Estimates for ideal, clean interfaces

crystal, functional, remark, result
WS2(0001) covered by Co2Si(001), surrogate r2SCAN+rVV10, this method failed a lab check: work of separation, work per unit area to separate the interface into two free surfaces 0.8 J/m²
Ni(001) on top of CaTiO3(001), surrogate r2SCAN+rVV10, this method failed a lab check: a work of adhesion's change between two substrates, reversible work per unit area to separate the interface into two free surfaces 1.6 J/m²
CaCl2(010) covered by TiC(100), surrogate r2SCAN+rVV10, this method failed a lab check: work of separation, work per unit area to separate the interface into two free surfaces 0.4 J/m²
I41/amd Sn(100) on F-43m ErNiSb(110), surrogate r2SCAN+rVV10, this method failed a lab check: work of separation, work per unit area to separate the interface into two free surfaces 1.6 J/m²
Y2Ge2O7(001) covered by LaZn5(11-21), surrogate r2SCAN+rVV10, this method failed a lab check: work of separation, work per unit area to separate the interface into two free surfaces 1.3 J/m²
In(101) covered by LaCu2(0001), surrogate r2SCAN+rVV10, -, work per unit area to separate the interface into two free surfaces 2 J/m²
TaP(001) covered by ZrTe2(0001), surrogate r2SCAN+rVV10, -, work per unit area to separate the interface into two free surfaces 2.1 J/m²
Bi2GeO5(100) covered by SrWO4(001), surrogate r2SCAN+rVV10, -, work per unit area to separate the interface into two free surfaces 1.1 J/m²
SrCO3(001) covered by CaMg2N2(0001), surrogate r2SCAN+rVV10, -, work per unit area to separate the interface into two free surfaces 0.8 J/m²
CdGeAs2(110) covered by TaSi2(10-10), surrogate r2SCAN+rVV10, this method failed a lab check: work of separation, work per unit area to separate the interface into two free surfaces 1.9 J/m²
hexagonal Co(10-10) covered by Ac(111), surrogate r2SCAN+rVV10, -, work per unit area to separate the interface into two free surfaces 3.2 J/m²
MgH2(110) covered by PrMg2(100), surrogate r2SCAN+rVV10, this method failed a lab check: work of separation, work per unit area to separate the interface into two free surfaces 1.3 J/m²
Mg2Ge(111) covered by Ti6Ge5(110), surrogate r2SCAN+rVV10, this method failed a lab check: work of separation, work per unit area to separate the interface into two free surfaces 1.3 J/m²
tetragonal BaTiO3(100) covered by NiSb(10-11), surrogate r2SCAN+rVV10, this method failed a lab check: work of separation, work per unit area to separate the interface into two free surfaces 1.5 J/m²
P6/mmm HfB2(11-20) on P63/mmc Lu(10-10), surrogate r2SCAN+rVV10, -, work per unit area to separate the interface into two free surfaces 4.9 J/m²
hexagonal CdS(10-10) covered by SrMg2Sb2(0001), surrogate r2SCAN+rVV10, -, work per unit area to separate the interface into two free surfaces 0.8 J/m²
BaZrN2(001) covered by CsAu(110), surrogate r2SCAN+rVV10, -, work per unit area to separate the interface into two free surfaces 0.5 J/m²
Cr2O3(0001) covered by Pm(0001), surrogate r2SCAN+rVV10, this method failed a lab check: work of separation, work per unit area to separate the interface into two free surfaces 2.9 J/m²
InPS4(100) covered by Lu(10-10), surrogate r2SCAN+rVV10, this method failed a lab check: work of separation, work per unit area to separate the interface into two free surfaces 3.2 J/m²
Ta2C(01-11) covered by Sn(101), surrogate r2SCAN+rVV10, -, work per unit area to separate the interface into two free surfaces 2.4 J/m²
Ba2CaWO6(112) covered by Lu2O3(110), surrogate r2SCAN+rVV10, -, work per unit area to separate the interface into two free surfaces 1.4 J/m²
Li2PdO2(001) covered by Ta2C(01-11), surrogate r2SCAN+rVV10, this method failed a lab check: work of separation, work per unit area to separate the interface into two free surfaces 2.2 J/m²
K2Pt(111) covered by LuMg(110), surrogate r2SCAN+rVV10, this method failed a lab check: work of separation, work per unit area to separate the interface into two free surfaces 1.7 J/m²
RuP2(010) covered by GeSe(100), surrogate r2SCAN+rVV10, -, work per unit area to separate the interface into two free surfaces 0.8 J/m²
TiAl3(001) covered by ScAs(100), surrogate r2SCAN+rVV10, -, work per unit area to separate the interface into two free surfaces 2.5 J/m²
Os(0001) on top of YB-terminated YB2(11−21), surrogate r2SCAN+rVV10, "this method has passed no lab check, and failed one on pairs that react", reversible work per unit area to separate the interface into two free surfaces 4.7 J/m²
Fm-3m Ir2P(100) on R-3m Al4C3(0001), surrogate r2SCAN+rVV10, this method failed a lab check: work of separation, work per unit area to separate the interface into two free surfaces 3.5 J/m²
Tm2O2S(01-11) covered by CuAu(101), surrogate r2SCAN+rVV10, this method failed a lab check: work of separation, work per unit area to separate the interface into two free surfaces 1.2 J/m²
Pt2Ge3(201) covered by Nb3Al2C(100), surrogate r2SCAN+rVV10, -, work per unit area to separate the interface into two free surfaces 3.1 J/m²
Fm-3m NaBr(110) on Fdd2 Sr3P4(100), surrogate r2SCAN+rVV10, -, work per unit area to separate the interface into two free surfaces 0.5 J/m²
NiAs(10-11) covered by Mo3Ge(111), surrogate r2SCAN+rVV10, -, work per unit area to separate the interface into two free surfaces 4 J/m²
Ga(100) covered by V(100), surrogate r2SCAN+rVV10, -, work per unit area to separate the interface into two free surfaces 3.7 J/m²